compound & space group & system & method & remark & result \\
\hline
tin & Fd-3m, cubic & dilute limit of Zr doping & ML-r2SCAN & - & ΔH_sol (elemental solute reference) 1.67 eV \\
C17H12I2N2O2 & C2, monoclinic & Pt-on-H substitution (Pt_H) & ML-HSE06 & further charges may be stable & (0/−1) defect level above the top of the valence band 2.30 eV \\
PbAgSF & P4/nmm & - & ML-r2SCAN & - & compression modulus 65 GPa \\
ML h-BN on a Cu3Au(111) electrode & - & - & ML-r²SCAN+rVV10 & - & work of adhesion W_adh for rigid separation 0.41 J/m² \\
TiAl3/AlP(110) Schottky junction & - & - & ML-r²SCAN with HSE06 band edges & this method failed a lab check & n-type Schottky barrier 0.55 eV \\
β-Y0.25In0.25Ga1.5O3/β-Al1.5In0.25Ga0.25O3 on β-Al0.75In0.5Ga0.75O3(−201) & - & - & an ML model of a dielectric-dependent hybrid + spin-orbit coupling & this method failed a lab check & CBM of β-Al1.5In0.25Ga0.25O3 relative to β-Y0.25In0.25Ga1.5O3 0.76 eV \\
ScNi/InAs(100) Schottky junction & - & - & ML-r2SCAN & - & energy per unit interface area -0.53 J/m² \\
Li4BSeS4O20 & Cmcm, orthorhombic & - & ML-HSE06 & - & predicted energy gap 1.55 eV \\
lanthanum oxide & P-421c, tetragonal & interstitial Li (Li_i) & ML-HSE06 & further charges may be stable & (+1/0) defect level above the top of the valence band 4.61 eV \\
zirconium & P6/mmm, hexagonal & dilute limit of W doping & ML-r2SCAN & - & ΔH_sol (elemental solute reference) 1.32 eV \\
SrZnB2O5 & C2 & - & ML-r2SCAN & - & high-frequency dielectric constant ε_∞ (r2SCAN) 2.88 \\
melt-quenched amorphous Ge0.35Si0.1Se0.12S0.43 & - & - & ML-r²SCAN+D3 & a learned potential made the glass & ΔE_form -0.29 eV atom⁻¹ \\
junction between In0.125Al0.875N and Al0.5625Ga0.4375N, coherently strained to (10−10)-oriented In0.125Ga0.875N & - & - & ML-HSE06 + spin-orbit coupling & this method failed a lab check & VBM of In0.125Al0.875N relative to Al0.5625Ga0.4375N -0.14 eV \\
MgZn7Se8 & F-43m, cubic & - & ML-r²SCAN+rVV10 & - & shear modulus of elasticity 27.0 GPa \\
SbSe & R-3m, rhombohedral & - & ML-r2SCAN & - & compression modulus 24.8 GPa \\
TiRh3 on c-BN(001) & - & - & ML-r2SCAN & - & energy per unit interface area 3.57 J/m² \\
Ca(111) on Li2SiO3(100) (lithium metasilicate structure) & - & - & ML-r²SCAN+rVV10 & this method failed a lab check & work of interfacial separation per unit area 0.51 J/m² \\
GeNb2O5 & Pmmm, orthorhombic & neutral Nb vacancy defect (v_Nb), Nb-rich & ML-r2SCAN & - & E_form 2.41 eV \\
Lu2Si2O7(110) grown on CdZnTe2(001) [zincblende (100)] & - & - & ML-r²SCAN+rVV10 & this method failed a lab check & interface separation energy 0.56 J/m² \\
Y6ReO12 & R-3, rhombohedral & - & ML-r²SCAN and HSE06 & - & ε(0) 20.2 \\
iridium & Fm-3m, cubic & dilute limit of Pd doping & ML-r2SCAN & - & ΔH_sol (elemental solute reference) 0.63 eV \\
SrTiN2 & P4/mmm, tetragonal & - & ML-PBEsol & - & bulk resistivity at room temperature 48 uOhm cm \\
AlGaCu2SeO3 & C2 & (210) surface & ML-r2SCAN & - & γ_surf 0.75 J/m² \\
CoSb on Si(110), with segregated C & - & - & ML-r2SCAN & - & energy per unit interface area 0.89 J/m² \\
melt-quenched amorphous Ta0.36Ti0.27La0.26W0.11O2.16 & - & - & ML-r²SCAN+rVV10 & a learned potential made the glass & per-atom formation energy -3.22 eV atom⁻¹ \\
Ag2HgGeTe2S2 & P1, triclinic & - & ML-G0W0 with spin-orbit coupling & - & predicted energy gap 0.92 eV \\
junction between β-Al1.5Ga0.5O3 and β-Al0.75In0.25GaO3, coherently strained to (010)-oriented β-Ga2O3 & - & - & an ML model of a dielectric-dependent hybrid + spin-orbit coupling & this method failed a lab check & CBM of β-Al0.75In0.25GaO3 relative to β-Al1.5Ga0.5O3 -0.95 eV \\
Ba2SrO3 & P-3m1, trigonal & (0001) surface, from the bulk band edges & ML-HSE06 & - & valence band maximum below the vacuum level 3.31 eV \\
La2SeH4 & R-3m, rhombohedral & - & ML-HSE06 & - & ε_inf 6.24 \\
LiZr2O3 & P63/mcm, hexagonal & vacancy-mediated O self-diffusion, ion charge: -2, path: the easiest & ML-r²SCAN on a learned potential's paths & - & migration energy barrier 2.17 eV \\
BaSr7Tl4V4O24 & Cccm, orthorhombic & Bi-on-O substitution (Bi_O) & ML-DD-RSH-CAM & further charges may be stable & (+1/0) defect level above the top of the valence band 3.03 eV \\
Cu2ScNbO4 & P-3m1, trigonal & - & ML-r2SCAN & - & ε(0) 14.5 \\